Task: estimate the ML model of a dielectric-dependent hybrid + spin-orbit coupling result for β-Al1.5In0.25Ga0.25O3/β-AlGaO3 on β-Al1.25Ga0.75O3(−201) (remark: this method failed a lab check).
Answer: band offset VBM(β-Al1.5In0.25Ga0.25O3) − VBM(β-AlGaO3) 0.10 eV